Estimates for ideal, clean interfaces

cubic Ni(111)/tetragonal MoO2(001) interface
functional: ML-r2SCAN+rVV10
work of separation: 1.94 J/m²

orthorhombic TiB(001)/tetragonal PtS(101) interface
functional: ML-r2SCAN+rVV10
remark: this method failed a lab check: work of separation
work of separation: 3.26 J/m²

rhombohedral Bi4Se3(0001)/rhombohedral ZnTiO3(0001) interface
functional: ML-r2SCAN+rVV10
remark: this method failed a lab check: work of separation
work of separation: 0.49 J/m²

orthorhombic Y3Ge5(011)/tetragonal TiAl(101) interface
functional: ML-r2SCAN+rVV10
work of separation: 2.55 J/m²

trigonal SrZn2P2(0001)/rhombohedral Ga2O3(01-12) interface
functional: ML-r2SCAN+rVV10
work of separation: 1.17 J/m²

tetragonal Zr2Ni(101)/tetragonal SrGa4(103) interface
functional: ML-r2SCAN+rVV10
work of separation: 2.67 J/m²

Fm-3m Al(111) on I4/mmm Sr4P2O(001)
functional: ML-r2SCAN+rVV10
remark: this method failed a lab check: work of separation
work of separation: 1.2 J/m²

P63/mmc Os(10-10) on C2/m Al2O3(100)
functional: ML-r2SCAN+rVV10
remark: this method failed a lab check: work of separation
work of separation: 1.09 J/m²

tetragonal NbGa3(001)/tetragonal LaCuOSe(102) interface
functional: ML-r2SCAN+rVV10
remark: this method failed a lab check: work of separation
work of separation: 1.16 J/m²

B-terminated AlB2(0001) (aluminium diboride type)–Fe(110) interface
functional: ML-r2SCAN+rVV10
remark: this method has passed no lab check, and failed one on pairs that react
work of separation: 4.35 J/m²

P42/mnm MnO2(110) on I4/mmm Sr2TiO4(110)
functional: ML-r2SCAN+rVV10
work of separation: 2.16 J/m²

tetragonal TbVO4(100)/tetragonal TbPO4(100) interface
functional: ML-r2SCAN+rVV10
work of separation: 1.67 J/m²

cubic RbH(100)/cubic NbFeSb(100) interface
functional: ML-r2SCAN+rVV10
work of separation: 1.11 J/m²

cubic VFeSb(110)/tetragonal LaCuOSe(102) interface
functional: ML-r2SCAN+rVV10
work of separation: 1.51 J/m²

monoclinic Ni3Sn4(100)/hexagonal Co(0001) interface
functional: ML-r2SCAN+rVV10
work of separation: 2.98 J/m²

MgTiO3(10−14) (ilmenite type)–Pb(111) interface
functional: ML-r2SCAN+rVV10
remark: this method failed a lab check: a work of adhesion's change between two substrates
work of separation: 0.46 J/m²